Surrogate-model predictions

formula, theory, remark, result
LuPd (110) (Pm-3m) deposited on SrZn2P2 (10-11) (P-3m1), estimated r2SCAN+rVV10, this method failed a lab check: work of separation, separation work 1.33 J m⁻²
ScB2 (10-11) (P6/mmm) deposited on Pt5Se4 (001) (P21/c), estimated r2SCAN+rVV10, -, separation work 2.02 J m⁻²
Ti3O (10-10) (P-31c) deposited on Be2C (111) (Fm-3m), estimated r2SCAN+rVV10, this method failed a lab check: work of separation, separation work 2.27 J m⁻²
Fm-3m HfN(100) on I-42d SiO2(001), estimated r2SCAN+rVV10, this method failed a lab check: work of separation, separation work 2.14 J m⁻²
interface between Li (110) and orthorhombic perovskite-structured NaTaO3 (010), estimated r2SCAN+rVV10, this method failed a lab check: a work of adhesion's change between two substrates, ideal work of separation (W_sep) 1 J m⁻²
ZrIr3 (100) (Pm-3m) deposited on Ba2ZrS4 (001) (I4/mmm), estimated r2SCAN+rVV10, this method failed a lab check: work of separation, separation work 1.87 J m⁻²
Cmcm Ta3N5(110) on Pm-3m Sr3BiN(100), estimated r2SCAN+rVV10, -, separation work 2.02 J m⁻²
Mn2Au (001) (I4/mmm) deposited on OsSi (100) (P213), estimated r2SCAN+rVV10, this method failed a lab check: work of separation, separation work 4.18 J m⁻²
VIr3 (110) (Pm-3m) deposited on KLaO2 (0001) (R-3m), estimated r2SCAN+rVV10, this method failed a lab check: work of separation, separation work 0.58 J m⁻²
YGe (001) (Cmcm) deposited on BaNbO3 (100) (Pm-3m), estimated r2SCAN+rVV10, -, separation work 1.79 J m⁻²
Cmce Ga(100) on R-3m Sb(0001), estimated r2SCAN+rVV10, -, separation work 0.61 J m⁻²
TiO (201) (C2/m) deposited on W (110) (Im-3m), estimated r2SCAN+rVV10, -, separation work 3.48 J m⁻²
Nb (110) (Im-3m) deposited on ScAs (100) (Fm-3m), estimated r2SCAN+rVV10, -, separation work 2.92 J m⁻²
Pm-3m LuMg(110) on Pnma Sr2Si(010), estimated r2SCAN+rVV10, this method failed a lab check: work of separation, separation work 1.47 J m⁻²
Pm-3m HoMg(100) on I41/amd TaBO4(110), estimated r2SCAN+rVV10, this method failed a lab check: work of separation, separation work 2.34 J m⁻²
I41/amd Sn(110) on Fm-3m Al(111), estimated r2SCAN+rVV10, -, separation work 1.32 J m⁻²
P63/mmc Ta2AlC(0001) on Fm-3m LaS(100), estimated r2SCAN+rVV10, -, separation work 2.15 J m⁻²
P42/n Ag4SiO4(101) on R-3m GeSb2Te4(0001), estimated r2SCAN+rVV10, -, separation work 0.79 J m⁻²
RuAl (100) (Pm-3m) deposited on Sr3Sn2O7 (100) (Cmcm), estimated r2SCAN+rVV10, this method failed a lab check: work of separation, separation work 1.34 J m⁻²
Al3Sc(111) on Ta2Si(112) (CuAl2 structure), estimated r2SCAN+rVV10, "this method has passed no lab check, and failed one on pairs that react", ideal work of separation (W_sep) 3.21 J m⁻²
P4/mmm MnPt(110) on P63/mmc MoTe2(0001), estimated r2SCAN+rVV10, this method failed a lab check: work of separation, separation work 1.05 J m⁻²
YB2 (10-11) (P6/mmm) deposited on PtSi (100) (Pnma), estimated r2SCAN+rVV10, -, separation work 2.98 J m⁻²
YGe3 (001) (Cmcm) deposited on Cs2GeF6 (111) (Fm-3m), estimated r2SCAN+rVV10, this method failed a lab check: work of separation, separation work 0.44 J m⁻²
Cmcm TaB(001) on P-3m1 SrMg2N2(0001), estimated r2SCAN+rVV10, this method failed a lab check: work of separation, separation work 2.59 J m⁻²